- Ca2ZrPd9 in P4/mmm, No. 123: ML-DFT (r2SCAN) modulus of rigidity 49 GPa
- NiTe2(0001)/Cu2ZnSiTe4(001): ML-r²SCAN+rVV10 with HSE06 band edges (remark: this method failed a lab check) n-type Schottky barrier height 0.63 eV
- MgCdS2 in Pmc2_1, No. 26, Fe_Mg: ML-r²SCAN with HSE06 band edges (remark: further charges may be stable) trap level Et − Ev (0/-1) 3.42 eV
- HfB2(10-11)/HfSiO4(110): ML-r²SCAN+rVV10 with HSE06 band edges (remark: this method failed a lab check) n-type Schottky barrier height 2.27 eV
- Al7GeI16 in C2, No. 5: ML-r²SCAN+rVV10 CBM effective mass 1.78 m0
- SrMg9Ir2 in I41/amd: ML-DFT (r2SCAN) estimated band gap 0.00 eV
- Ba2Al2Te5 in P1: ML-DD-r²SCANH with spin-orbit coupling estimated band gap 2.71 eV
- Nb2AlC(0001)/MgB2(0001) interface: ML-r²SCAN+rVV10 (remark: this method failed a lab check) ideal work of separation (W_sep) 6.77 J/m²
- CaAu3Mn9 in C2/m, No. 12: ML-DFT (r2SCAN) E_form -0.19 eV per atom
- Ba2LuBiO6 in R-3, No. 148: ML-DFT (r2SCAN) electronic part of the relative permittivity (εel) 4.53
- RbNaSe2O7 in P-1, No. 2: ML-DFT (r2SCAN) B0 21.9 GPa
- HfTa2SiTcB4 in Pnma, No. 62: ML-DFT (r2SCAN) E_form -0.80 eV per atom